Machine-learning estimates for materials that may not exist (not first-principles results):

When dolomite-type CaCo(CO3)2 is calculated with ML-r²SCAN+U, the mh is 7 m₀. We ran ML-DFT-r2SCAN on BaSc2MnAlSiS6 (No. 15) and found that its E_f is -1.6 eV atom⁻¹. We ran ML-DFT-r2SCAN on dicalcium aluminosilicate (Ca2Al2SiO7) (No. 4) and found that its static k value is 10. We ran ML-DFT-r2SCAN on (ZrO2)0.695(Ta2O5)0.22(SrO)0.085 glass (remark: a learned potential made the glass) and found that its DC dielectric constant is 21. When the (110) surface of Hf5Si4 (P41212) is calculated with ML-BEEF-vdW, on RPBE's structures, the adsorption energy ΔE_O calculated with the BEEF-vdW functional is -3.0 eV. When Li4CrVTe2S12 (P1) is calculated with ML-DFT-r2SCAN, the predicted Eg is 0.8 eV. We ran ML-DFT-r2SCAN on Sc2Rh3Si(10-14) surface (No. 166) and found that its surface energy γ is 1.9 J/m^2. We ran ML-DFT-r2SCAN on LiSrC3O3N3 (C2/c) and found that its E_f is -1.3 eV atom⁻¹. We ran ML-DFT-r2SCAN on TiBi on amorphous SiO2 (remark: a learned potential made the glass) and found that its unrelaxed W_sep is 0.1 J/m^2. We ran ML-r²SCAN+rVV10 on Si72C6H22 glass (at.%, ρ = 2.216 g/cm³) (remark: a learned potential made the glass) and found that its elastic modulus (E) is 97 GPa. When HfCoCu (P-62m) is calculated with ML-DFT-r2SCAN, the plasma frequency is 2.8 eV. When H_i in magnesium metagermanate (MgGeO3) (No. 61) (in the growth that favours it most) is calculated with ML-r²SCAN with HSE06 band edges (remark: further charges may be stable), the ΔHf (EF = E_VBM + Eg/2) is 0.2 eV.